Predictions of a model fitted to DFT (not calculations):

When SrHf$_{15}$V$_{4}$O$_{41}$ in P1 is calculated with ML-PBE0, the low-frequency dielectric constant is 20.5.

We ran ML-r²SCAN on Ca$_{2}$GeO$_{4}$ in P2$_{1}$/c and found that its low-frequency dielectric constant is 11.9.

When CsRb$_{3}$Sn$_{2}$Br$_{6}$F$_{6}$ in P2$_{1}$3 is calculated with ML-r²SCAN, the low-frequency dielectric constant is 6.31.

When LiCrB$_{2}$O$_{4}$(OH)$_{2}$ in C2/c is calculated with ML-r²SCAN+U, with HSE06's ε∞, the low-frequency dielectric constant is 7.9.

When TlAg2AsO4 in I-42m is calculated with ML-r²SCAN, the low-frequency dielectric constant is 17.6.

When Li$_{4}$BaN$_{2}$ in I4$_{1}$/amd is calculated with ML-r²SCAN, the low-frequency dielectric constant is 15.0.

We ran ML-r²SCAN+U and HSE06 on Y$_{2}$CrPO$_{8}$ in F222 and found that its low-frequency dielectric constant is 11.2.

We ran ML-r²SCAN and r²SCAN+rVV10 on In$_{3}$AsS$_{3}$ in Cm and found that its low-frequency dielectric constant is 12.4.